Compound	Symmetry	System	Method	Result
rhombohedral Sc2VB4N	R-3m, No. 166	(10-14) face	ML-DFT-r2SCAN	adsorption energy of H by r2SCAN -1.12 eV
hexagonal LiTi3Pt2Rh6	P63mc, No. 186	(11-20) face	an ML model of the study of adsorption in HSE06+D4 (starting from r2SCAN's structures)	adsorption energy of S by HSE06+D4 -2.83 eV
monoclinic Ca3Ce6Y9Sn4As8	Pm, No. 6	(12-1) face	ML-RPBE	adsorption energy of H by RPBE -0.86 eV
orthorhombic titanium monosilicide (TiSi)	Pnma, No. 62	(001) face	an ML model of the study of adsorption in HSE06 (starting from r2SCAN's structures)	adsorption energy of O by HSE06 -1.38 eV
orthorhombic LiLa2O3	Immm, No. 71	(011) face	ML-RPBE	adsorption energy of H by RPBE -0.58 eV
rhombohedral CuIn2SbO6	R3, No. 146	(2-1-13) face	ML-RPBE	adsorption energy of H by RPBE -0.59 eV
Ba4Ni3O10	P21/c	(010) surface	an ML model of the study of adsorption in HSE06 (starting from r2SCAN's structures)	adsorption energy of H by HSE06 -2.58 eV
triclinic C26H26O2N10S14	P-1, No. 2	(001) face	ML-RPBE	adsorption energy of OH by RPBE 0.97 eV
rhombohedral K2PtIn	R3m, No. 160	(10-11) face	ML-RPBE	adsorption energy of H by RPBE -0.16 eV
tetragonal zirconium silicon telluride (ZrSiTe)	P4/nmm, No. 129	(110) face	ML-RPBE	adsorption energy of H by RPBE -0.15 eV
trigonal MnNiGe	P31m, No. 157	(10-10) face	ML-RPBE	adsorption energy of Cl by RPBE -1.11 eV
orthorhombic NiTiGe	Cmcm, No. 63	(010) face	ML-RPBE	adsorption energy of CH3 by RPBE 0.68 eV
monoclinic Co3Mg4	C2/m, No. 12	(001) face	ML-RPBE	adsorption energy of C by RPBE 2.95 eV
CaPd6Sn6	Immm	(015) surface	ML-DFT-r2SCAN	adsorption energy of CO by r2SCAN -1.11 eV
monoclinic W5C2	C2/c, No. 15	(100) face	an ML model of the study of adsorption in HSE06+D4 (starting from r2SCAN's structures)	adsorption energy of Cl by HSE06+D4 -2.01 eV
tetragonal germanium disulphide (GeS2)	I-42d, No. 122	(101) face	an ML model of the study of adsorption in HSE06 (starting from r2SCAN+rVV10's structures)	adsorption energy of S by HSE06 0.53 eV